ML-DFT (r2SCAN) predicts that Rb6ReAg5C6O21 [P-1] has an estimated least direct gap with spin-orbit coupling of 1.1 eV.
ML-DFT (r2SCAN) predicts that Mg₃ZnO₄ [Pmmm] has an electronic polarisability of 8 Å³ per formula unit.
ML-DFT (r2SCAN) gives Mg₃CdO₄ [R-3m] a hole density of states mass of 5 m_e.
ML-DFT (r2SCAN) predicts that CsRbHf₈S₆ [P1] has a reflectance (633 nm) of 41 %.
ML-r2SCAN+rVV10 predicts that K(110) on top of Al-ended Ti₂AlC(0001) (remark: this method failed a lab check) has a contact angle of 0 degrees.
ML-r2SCAN shifted to the HSE06 gap predicts that LaYAl2O6 [C2/m] has a birefringence at long wavelengths of 0.03.
ML-r2SCAN+U gives TiVO₄ [C2/m] a volume of 12 Å³/atom.
ML-DFT (r2SCAN) predicts that KMgNi3Ir4O14 [C2/m] has a states at Fermi level of 0.28 per eV per atom.